Learned estimates of DFT results for materials that may not exist (not calculations)

Crystal & Space group & Functional & Width of hyperbolic range [eV] \\
\hline
Ca3Cu4In4 & No. 71 & ML-r²SCAN & 0.000 \\
La2Rh2Pd & Immm & ML-r²SCAN & 0.000 \\
Ag4Hf5Ir6La5 & No. 123 & ML-r²SCAN & 0.000 \\
CuPd2Sc & No. 123 & ML-r²SCAN & 0.000 \\
AuIr5Zn4 & No. 123 & ML-r²SCAN & 0.000 \\
CaMo2B6 & P6/mmm & ML-r²SCAN & 0.000 \\
Pd5RhTi6 & No. 65 & ML-r²SCAN & 0.000 \\
YPt2B & P6222 & ML-r²SCAN & 0.000 \\
CuPd6Ti5 & No. 71 & ML-r²SCAN & 0.000 \\
Mg3SrZn2 & No. 99 & ML-r²SCAN & 0.000 \\
BaMn2Ni9 & No. 191 & ML-r²SCAN & 0.000 \\
Ga2Rh2Sn & No. 127 & ML-r²SCAN & 0.000 \\
Pd3Te & Cmcm & ML-r²SCAN & 0.000 \\
SrTaRuF2 & I-4m2 & ML-r²SCAN & 0.484 \\
C3Hf4 & No. 166 & ML-r²SCAN & 0.000 \\
Mg2Zr3NbN6 & C2/m & ML-r²SCAN & 0.250 \\
AlCa2Mg3 & No. 8 & ML-r²SCAN & 0.000 \\
Sc2RuGaSi & C2/m & ML-r²SCAN & 0.000 \\
Au2Ca3CuMgPd2 & No. 38 & ML-r²SCAN & 0.000 \\
Ag3AlIn2 & No. 194 & ML-r²SCAN & 0.000 \\
Sm4RuSn2 & C2/m & ML-r²SCAN & 0.000 \\
Al3Rh4Sr2 & No. 119 & ML-r²SCAN & 0.000 \\
Sc2InSn6Pd9Au3 & P63mc & ML-r²SCAN & 0.000 \\
Al2Au3P4 & No. 12 & ML-r²SCAN & 0.022 \\